* V2LaGa2 (space group C2/m): ML-r2SCAN DOS at the Fermi level 0.586 per eV per atom
* V5Mg5Pt2 (space group C2/m): ML-r2SCAN E_coh 3.86 eV/atom
* Zn₁₂GaAl₃Sb₈Te₁₀ (space group P1): ML-r2SCAN+rVV10 predicted minimum vertical band gap in the presence of SOC 1.11 eV
* LaYPdAu (space group Amm2): ML-r2SCAN predicted band gap in the presence of spin-orbit coupling 0.00 eV
* Ra₂AuInO₄ (space group P4/mmm), at 300 K: ML-r2SCAN lattice thermal diffusivity αL 1.35 mm²/s
* Pt₃Fe₂ScO₉ (space group P3̄m1): ML-r2SCAN mean-field ordering temperature 364 K
* SrCo₂In₉ (space group P6/mmm): ML-r2SCAN maximum ρλ over the transport axes 43.6 ×10⁻¹⁶ Ω m²
* strontium nitride hydride (space group R3̄m): ML-r2SCAN+rVV10 F_vib(50 K) 57.0 meV/atom
* YCu4Ag3Au3 (space group Pmmm): ML-r2SCAN average sound velocity 1.92 km/s
* Ca₃Zn₂O₅ (space group Pca2₁): ML-r2SCAN mass per unit volume 4.24 g/cm3
* NiBrClO₆ (space group P2₁/c): ML-r2SCAN+U E 44.5 GPa
* Cu₂Ga₂Se₃S (space group C2), Co(Cu), in the growth that favours it most: ML-r2SCAN with HSE06 band edges (remark: further charges may be stable) formation energy at the VBM for charge state 0 0.55 eV
* Mg₂Zn₂Sn₃Pd₃Au₅ (space group R3̄m): ML-r2SCAN R(633 nm) 71.4 %
* Mg₃BeSe₄ (space group P1̄): ML-r2SCAN, of the electrons alone, at long wavelengths birefringence Δn 0.020
* RaTiN₂ (space group R3̄m): ML-HSE06 predicted smallest direct band-gap energy Eg,dir 1.78 eV
* IrP3S9 (space group Cc): ML-r2SCAN elastic constant C66 19.9 GPa
* MnOs₂Ga₄ (space group R3̄m): ML-r2SCAN E_coh 4.59 eV/atom
* ZrTeO5 (space group P21/c), at 300 K: ML-r2SCAN phonon frequency at which cumulative κ_lat reaches 50% of the total 76.7 1/cm
* CaCoIrSi₂ (space group Cmm2): ML-r2SCAN maximum ρλ over the transport axes 22.8 ×10⁻¹⁶ Ω m²
* LaFe₁₀Ga₃C (space group Fmm2): ML-r2SCAN atomic volume 13.5 Å³/atom
* Tl₂CoF₄ (space group I4/mmm), at 300 K: ML-r2SCAN+U lattice thermal conductivity κl in the c direction 1.05 W/(m·K)
* Zn5Rh6Si (space group Cmmm): ML-r2SCAN DOS at the Fermi level 0.311 per eV per atom
* CrNiN₃ (space group R3̄): ML-r2SCAN Poisson ratio 0.244
* PrIn₆Hg₂Pt₃ (space group Pmmn): ML-r2SCAN r.m.s. Fermi speed 6.69 ×10⁵ m/s